Surrogate-model predictions

According to ML-predicted HSE06, an extra, interstitial manganese atom beside arsenic at a nitrogen site in wurtzite GaN (space group P63mc) has a binding energy with the Fermi level at the conduction band's bottom of 0.23 eV.
According to surrogate HSE06, one Cu atom in an interstitial position and Sn on the Al sublattice side by side in θ-Al2O3 has a charge-conserving binding energy for Sn_Al(-1) + Cu_i(+1) → Sn_Al–Cu_i(0) of 1.2 eV.
According to ML-predicted HSE06, the P_Si-W_Si pair in 4H-SiC has a binding energy (positive if they attract) (P_Si(+1) + W_Si(+2) → P_Si–W_Si(+3)) of -0.94 eV.
According to ML-HSE06, a Sn atom occupying an Al site paired with a K atom at an interstitial site in wurtzite AlN has a binding energy for all-neutral constituents of 2.3 eV.
At the ML-HSE06 level, Ba replacing a Hf atom next to C replacing a Hf atom in monoclinic HfO2 (space group P21/c) shows a binding energy for all-neutral constituents of 2.4 eV.
According to ML-predicted HSE06, the first-neighbour pair formed by the In-on-Ge substitution and a single Zn atom replacing Ge in germanium has a binding energy (positive if they attract) (In_Ge(-1) + Zn_Ge(-2) + 2 h⁺ → In_Ge–Zn_Ge(-1)) of 0.06 eV.
At the ML-HSE06 level, the Se_O-Li_i pair in β-Ga2O3 shows a binding energy (positive if they attract) (between neutral defects) of 0.07 eV.